| compound | symmetry | functional | work function φ [eV] |
|---|---|---|---|
| (110) orthorhombic Ta₅Mn₂Nb₄ surface | Ibam, No. 72 | ML-r²SCAN | 4.09 |